Pnma Ir3Si4(100) grown on P63mc gallium nitride (11-20) by ML-r2SCAN+rVV10 (remark: this method failed a lab check) → work of separation 2.8 J/m²
Fm-3m sodium chloride (110) grown on I-4 Hg2GeSe4(001), lattice match 2 by ML-r2SCAN+rVV10 (remark: this method failed a lab check) → work of separation 0.3 J/m²